## GdHBrF in R$\bar{3}$m, no. 166
ML-r²SCAN+rVV10 results
CBM effective mass: 17.7 mₑ

## platinum ditelluride (0001)/Ca$_{3}$Ti$_{2}$O$_{7}$ (100) interface
ML-r²SCAN+rVV10 with HSE06 band edges results
remark: this method failed a lab check
n-type SBH: 2.55 eV

## TiNi$_{2}$Te$_{2}$ in I4/mmm, no. 139, (116)-oriented surface
ML-r²SCAN results
γ$_{surf}$: 0.39 J/m2

## EuGd$_{2}$S$_{4}$ in I$\bar{4}$2d, no. 122
ML-HSE results
optical dielectric constant: 6.72

## lanthanum oxytelluride in P$\bar{3}$m1, no. 164, (10$\bar{1}$0)-oriented surface, from the bulk band edges
ML-r²SCAN results
VBM depth below vacuum: 4.83 eV

## K$_{6}$Mo$_{2}$O$_{9}$ in Fm$\bar{3}$m, no. 225, (110)-oriented surface, from the bulk band edges
ML-r²SCAN results
VBM depth below vacuum: 3.98 eV

## Y$_{2}$Pd$_{2}$In in P4/mbm, no. 127
ML-r²SCAN results
predicted electronic band gap: 0.00 eV

## Hf(0001) on BaO-ended BaZrO3(001) (cubic perovskite structure)
ML-r²SCAN+rVV10 with HSE06 band edges results
n-type SBH: 0.47 eV

## Zn0.3125Cd0.6875Te/GaSb on Zn0.375Cd0.625Te(001)
ML-HSE06 with spin–orbit coupling results
remark: this method failed a lab check
hole barrier from Zn$_{0.3125}$Cd$_{0.6875}$Te into GaSb: -0.78 eV

## Be$_{2}$Zn$_{2}$Hg$_{4}$Te$_{2}$Se$_{3}$S$_{3}$ in P$\bar{1}$, no. 2
ML-r²SCAN+rVV10 results
isotope-pure κ$_{ph}$ at T = 300 K, averaged over directions (BTE, r2SCAN): 0.74 W/(m K)

## Al$_{2}$AsP in P$\bar{4}$m2, no. 115, (112)-oriented surface
ML-RPBE results
adsorption energy of atomic carbon at the GGA-RPBE level: 3.97 eV

## La$_{2}$MgIr$_{2}$ in Cmmm, no. 65, (061)-oriented surface
ML-GGA-PBEsol results
γ$_{surf}$: 0.98 J/m2

## AuRhF$_{6}$ in P2$_{1}$, no. 4
ML-HSE results
optical dielectric constant: 4.76

## In$_{0.5}$Al$_{0.5}$As$_{0.125}$P$_{0.875}$/Al$_{0.5}$Ga$_{0.5}$As$_{0.6875}$P$_{0.3125}$ heterostructure, (001) orientation, at the in-plane lattice constant of GaAs
ML-HSE06 with spin–orbit coupling results
remark: this method failed a lab check
electron barrier from In$_{0.5}$Al$_{0.5}$As$_{0.125}$P$_{0.875}$ into Al$_{0.5}$Ga$_{0.5}$As$_{0.6875}$P$_{0.3125}$: 0.05 eV

## CuPd (110)/lanthanum oxyorthosilicate (100) interface
ML-r²SCAN+rVV10 with HSE06 band edges results
n-type SBH: 3.20 eV

## CeLa$_{2}$N$_{2}$ in I4/mmm, no. 139, (102)-oriented surface
ML-r²SCAN results
work function φ: 2.45 eV